Output of a DFT surrogate for known or invented materials (not calculations):

Formula  Symmetry  Theory  Static relative permittivity
Li2Te  Fm-3m  ML-r2SCANh  7.5
monoclinic CoC2O4·2H2O  -  ML-r2SCAN and HSE06  4.88
Ba2ScTaO6  Fm-3m  ML-r2SCANh  36.3
La4N2Se3  C2/c  ML-r2SCAN and r2SCAN+rVV10  20.2
YIn3N4  R-3m  ML-r2SCAN meta-GGA  36.5
CaMg2NbGa3Si2O14  P-3  ML-HSE06 hybrid DFT  14.2
KYCdSe3  Cmcm  ML-r2SCAN and r2SCAN+rVV10  12.1
InPSe2S2  P2_1/c  ML-r2SCAN and r2SCAN+rVV10  8.4
La2Sc3Se2S3F5  P-1  ML-r2SCAN meta-GGA  18.7
NiMnPt2O6  Cmmm  ML-r2SCAN+U and HSE06  11.8
BaIn2Se4  I-4  ML-r2SCAN and r2SCAN+rVV10  11.2
spinel FeV2O4  -  ML-r2SCAN+U and HSE06  13.3
GeTh7O16  C2/m  ML-r2SCAN meta-GGA  21.3
MnPtS4  Imma  ML-r2SCAN and r2SCAN+rVV10  16.3
Bi2W3O10(TeO3)2  C2/c  ML-r2SCAN meta-GGA  30.8
Ra2LuBiSb2O9  P2_12_12_1  ML-r2SCAN meta-GGA  27.1
In4CdSe7  Pmn2_1  ML-r2SCAN+rVV10  10.2
rubidium peroxide  Immm  ML-r2SCAN meta-GGA  5.97
Ho3Ta3In2O12  P-42_1m  ML-r2SCAN meta-GGA  37.1
Pb2BePt2O7  P4/mbm  ML-r2SCAN meta-GGA  24.5
sodium hafnate  P1  ML-PBE0  12.6
ZnIn4Se7  C2  ML-HSEsol  10.1
K2Be3Se4  P2/c  ML-r2SCAN meta-GGA  8.4
Li6Co5(P2O7)4  P-1  ML-r2SCAN+U and HSE06  7.1
KGeSbS3  C2/c  ML-r2SCAN meta-GGA  14.8
NaFeInF6  P42nm  ML-r2SCAN+U and HSE06  6.13
Li2Mg3Sc2IrO11  Cc  ML-HSE06 hybrid DFT  18.9
Ca3Y2Sb4  P2_12_12_1  ML-r2SCAN and r2SCAN+rVV10  22.5
BaLi3Ge6O15  P1  ML-r2SCANh  8.4
Ho2NiB4O10  P21/c  ML-r2SCAN+U and HSE06  9.8
BaCuDy4O8  Pmc2_1  ML-PBE0  18.4
zinc nitride fluoride  Pna2_1  ML-r2SCAN meta-GGA  9.7